ML estimates for known or invented materials (not first-principles results)

* orthorhombic CaPt2(100) slab (No. 65): ML-DFT (r2SCAN) meta-GGA (r2SCAN) adsorption energy for *H -0.83 eV
* hexagonal Ti5CuGa3(10-10) slab (No. 193): ML-BEEF-vdW, on RPBE's structures ΔE_ads of H* (DFT, BEEF-vdW) -1.08 eV